Estimates, from a fitted model

Columns: ML-estimated thermal conductivity [W m⁻¹ K⁻¹]; ML-estimated highest zone-center phonon frequency [cm^-1]; ML-estimated bulk modulus [GPa]
Ni3Au2 54 250 175
Fe1.98Mg0.02SiO4 2.97 950 141
Lu1.98Ni0.02O3 9.6 630 159
YbCd2P2 3.32 260 67
Er0.91La0.09Cr0.8Fe0.2O3 2.99 720 198
MgSe2O7 3.72 1000 36.3
Ag0.4Li0.6MgBi 2.16 280 39.8
Ti2H4Cl10O 1.06 1800 9.6
MoSb0.0344N0.8256 16.3 650 323
BaAgF3 1.19 370 57
Nd8Sn7S22 0.87 320 62
CaTa2Tl4Ga2Se15 0.435 310 26.8
Cs2ZrAg2S4 0.59 380 25.3
Rb2SnBr3F3 0.81 450 15.7
Zr0.224Tm0.896Ir0.98Sb0.9 [F-43m, no. 216] 4.80 220 140
MgGeAs2 (magnesium germanium arsenide) 8.4 310 63
AlSb0.95As0.05 25.1 340 57
HfNiSb 11.0 240 131
Tl0.45Ag0.475Cu0.025InTe2 0.475 180 28.6
CuBiSe2 [Pnma] 0.70 200 48.0
Ag3Bi3S4Se6W2 0.452 350 41.7
SeF6 (selenium hexafluoride) 1.47 840 6.9
K3NdSb2 1.05 170 21.3
H2CNO3 [P2_1/c, no. 14] 1.84 3600 13.1